InPrRa2Se5 [#36] | ML-GW (G0W0@r2SCAN) (remark: 4f levels left out) | predicted band gap 2.36 eV
AlB2-type CaB2, (11-22) surface plane | ML-r²SCAN | work function 2.70 eV
YTiO3Br [P1], Br and Ti on each other's sites, charge: 0 | ML-r²SCAN | energy to exchange two nearby atoms 6.24 eV
InSb0.125As0.875/ZnSe interface (substrate: InP(001)) | ML-HSE06 + spin-orbit coupling (remark: this method failed a lab check) | hole barrier from the first layer into the second 1.05 eV
Zn3SiO6 [#20] | ML-r²SCAN | mean electron mass 0.66 m_e
In15CoSi8Te8 [#65] | ML-r2SCAN+rVV10 | shear modulus 21.6 GPa
cubic BaS (100)/tetragonal CuGaSe2 (101) interface | ML-r2SCAN+rVV10 with HSE06 band edges | valence offset (film less substrate) -0.73 eV
amorphous Al36La33Y24Hf7 oxide | ML-r²SCAN (remark: a learned potential made the glass) | static dielectric constant 17.6
crystalline AlCr deposited on a-ZrO2 | ML-r²SCAN (remark: a learned potential made the glass; this method failed a lab check) | effective work function 3.66 eV
AlY2CaO [#123] | ML-r²SCAN | shear modulus 57 GPa
In0.1875Ga0.8125As0.0625Sb0.9375/In0.1875Al0.75Ga0.0625As0.5Sb0.5 interface (substrate: In0.0625Al0.9375Sb(001)) | ML-HSE06 + spin-orbit coupling (remark: this method failed a lab check) | hole barrier from the first layer into the second 0.46 eV
Ir3Ba deposited on a-HfSiO4 | ML-r²SCAN (remark: a learned potential made the glass) | unrelaxed work of separation 1.39 J/m²
Si-Sn-S-Te glass (23 at.% Sn, 22 at.% S and 16 at.% Te, balance Si) | ML-r2SCAN+rVV10 (remark: a learned potential made the glass) | formation energy -0.11 eV/atom
silicon tantalum hafnium niobium oxide glass (Ta/(Si+Ta+Hf+Nb) = 0.27, Hf/(Si+Ta+Hf+Nb) = 0.22, Nb/(Si+Ta+Hf+Nb) = 0.09) | ML-r2SCAN+rVV10 (remark: a learned potential made the glass) | formation energy -3.10 eV/atom
As-Se-Ge-Te glass (26 at.% Se, 18 at.% Ge and 17 at.% Te, balance As) | ML-r2SCAN with HSE06's shift (remark: a learned potential made the glass; this method failed a lab check) | predicted Tauc gap 0.96 eV
Zr2Sc3Ga5 [Cmc21] | ML-r²SCAN | phonon-limited resistivity at 300 K 76 μΩ cm